Machine-learning estimates, not calculations

According to estimated r²SCAN+rVV10, Pm-3n Nb3Au(110) on P-62m TaN(10-10) has a work of separation per unit area of 4.58 J/m^2.

According to estimated r²SCAN+rVV10, Ag2BaGeS4 (100) on TlBiTe2 (0001) has a work of separation per unit area of 0.31 J/m^2.

At the estimated r²SCAN+rVV10 level, P21/m Ta2Se3(10-1) on Fd-3m ZnAl2S4(110) (remark: this method failed a lab check: work of separation) shows a work of separation per unit area of 0.46 J/m^2.

According to estimated r²SCAN+rVV10, PtGe (001) on As2Te3 (001) (remark: this method failed a lab check: work of separation) has a work of separation per unit area of 0.79 J/m^2.

According to estimated r²SCAN+rVV10, ZrTe2 (0001) on BaF2 (111) (remark: this method failed a lab check: work of separation) has a work of separation per unit area of 0.24 J/m^2.

At the estimated r²SCAN+rVV10 level, P-6m2 MoP(10-10) on Fm-3m PbSe(100) (remark: this method failed a lab check: work of separation) shows a work of separation per unit area of 1.04 J/m^2.

According to estimated r²SCAN+rVV10, TiSi2 (021) [Cmcm] on Cu3Au (110) has a work of separation per unit area of 3.09 J/m^2.

At the estimated r²SCAN+rVV10 level, TaNi2 (001) on BaMg2Bi2 (0001) (remark: this method failed a lab check: work of separation) shows a work of separation per unit area of 2.03 J/m^2.

At the estimated r²SCAN+rVV10 level, Na2S5 (110) on KMgF3 (100) shows a work of separation per unit area of 0.36 J/m^2.

According to estimated r²SCAN+rVV10, C2/m Ni3Sn4(100) on P63/mmc Ta4AlC3(0001) has a work of separation per unit area of 3.6 J/m^2.

At the estimated r²SCAN+rVV10 level, P63/mmc PtSb(10-10) on F-43m CdS(100) (remark: this method failed a lab check: work of separation) shows a work of separation per unit area of 0.57 J/m^2.

At the estimated r²SCAN+rVV10 level, In (110) on Zr (10-11) shows a work of separation per unit area of 2.72 J/m^2.

According to estimated r²SCAN+rVV10, V3Si (100) on TaTe4 (100) has a work of separation per unit area of 2.45 J/m^2.

At the estimated r²SCAN+rVV10 level, I4/mcm Hf2Si(101) on P21212 Pd7Se4(100) shows a work of separation per unit area of 3.93 J/m^2.

At the estimated r²SCAN+rVV10 level, CdO (100) on Ga4GeO8 (20-1) shows a work of separation per unit area of 0.47 J/m^2.

At the estimated r²SCAN+rVV10 level, Pd3P2S8 (0001) on GaP (111)A shows a work of separation per unit area of 0.27 J/m^2.